Pd₉Ba₃SeO₁₄ / ML-estimated band gap / 0.9 eV

GaOF₀.₂₄Br₀.₇₆ / ML-estimated band gap / 4.9 eV

Ba2GeSe0.83Te3.17 / ML-estimated band gap / 1.0 eV

BaTb₀.₀₀₁Sn₀.₉₉₉O₃ / ML-estimated band gap / 3.7 eV

AgGa₀.₅₆In₀.₄₄Te₂ / ML-estimated band gap / 1.0 eV

C2/m Ba0.02Sr1.98Sn2PdO8 / ML-estimated band gap / 3.1 eV

Ba₂PrCu₃S₀.₃₄₆O₆.₅₇₄ / ML-estimated band gap / 1.0 eV

LiEu2CBr3N2 / ML-estimated band gap / 2.7 eV

K2CsZn2As5Ge2 / ML-estimated band gap / 1.5 eV

Cs₁.₉₆Cu₀.₀₄LiErCl₆ / ML-estimated band gap / 5.4 eV

K0.97Cu0.03GdS2 / ML-estimated band gap / 3.3 eV

InCs₃S₃ / ML-estimated band gap / 3.6 eV

K5Fe3AgI12 / ML-estimated band gap / 2.1 eV

EuGa₂Si₀.₀₃Ge₀.₉₇S₆ / ML-estimated band gap / 2.4 eV

NaBZnS₃ / ML-estimated band gap / 3.7 eV

BaZr₀.₉₅Sn₀.₀₅S₃ / ML-estimated band gap / 1.6 eV